Surrogate-model predictions for possibly hypothetical materials

an ML model of a dielectric-dependent hybrid with spin–orbit coupling run on NaTaO3/YInO3 on PbZrO3(001) (remark: this method failed a lab check) finished: band offset VBM(NaTaO₃) − VBM(YInO₃) = 0.05 eV
an ML model of a dielectric-dependent hybrid with spin–orbit coupling run on SrSnO3/BaHf0.75Sn0.25O3 on GdScO3(001) (remark: this method failed a lab check) finished: band offset VBM(SrSnO₃) − VBM(BaHf₀.₇₅Sn₀.₂₅O₃) = -0.20 eV
an ML model of a dielectric-dependent hybrid with spin–orbit coupling run on K₀.₅Ag₀.₅NbO₃–Ba₀.₅Pb₀.₅ZrO₃ heterointerface on a (001) Ba₀.₅Sr₀.₅TiO₃ substrate (remark: this method failed a lab check) finished: band offset VBM(K₀.₅Ag₀.₅NbO₃) − VBM(Ba₀.₅Pb₀.₅ZrO₃) = -0.38 eV
an ML model of a dielectric-dependent hybrid with spin–orbit coupling run on KTaO₃–PbTi₀.₇₅Ge₀.₂₅O₃ heterointerface on a (001) LSAT substrate (remark: this method failed a lab check) finished: band offset VBM(KTaO₃) − VBM(PbTi₀.₇₅Ge₀.₂₅O₃) = -1.41 eV